Estimates, from a fitted model

# ML-estimated average volume per atom [Å³]; ML-estimated hardness H [GPa]; ML-estimated Debye temperature [K]; ML-estimated bulk modulus [GPa]; ML-estimated melting temperature T_m [kelvin]
K2PrPWO8 15.59 3.9 320 55 1408
praseodymium manganese chloride (Pr$_4$Mn$_4$Cl$_5$) 23.6 2.7 230 42.3 1253
thulium molybdenum oxide (Tm$_2$Mo$_4$O$_{11}$) (C2/c) 11.99 9 450 159 1818
Fe3V2H16O16 8.34 2.8 490 64 730
K$_4$Tb$_2$Ge$_8$O$_{21}$ (P2$_1$/c) 15.24 5.7 370 65 1444
SbCoO$_4$ (Pnna) 10.56 12 540 194 1598
Li$_6$Cr$_7$Te$_5$O$_{39}$ 12.58 3.9 370 42.8 821
Ba-Rh-La compound Ba$_3$Rh$_8$La$_6$ 25.1 2.8 170 60 1295
RbY$_3$Si$_2$O$_8$F$_2$ (C2/c) 13.60 7.4 470 103 1987
Ag$_2$Ge$_2$S$_5$ 22.1 1.7 210 29.4 897
Na$_2$Lu$_2$Y$_2$TeO$_{10}$ 12.93 7.1 440 131 2048
cerium technetium iodide (CeTcI) 28.7 2.5 140 36.0 1417
K$_3$Li$_3$Nb$_8$P$_5$O$_{35}$ 13.42 6.2 460 67 1381
Li$_2$EuKNb$_3$O$_{10}$ 12.35 7.1 480 116 1561
Li2CuBi 17.02 2.0 240 46.8 934
Li$_2$SH$_{18}$O$_9$ (P4$_3$22) 8.55 0.9 410 23.6 450